Within ML-r2SCAN+rVV10, the (100) surface of LuAl3Sb4 in P-43m (from the bulk band edges) is found to have an ionization energy of 5.2 eV.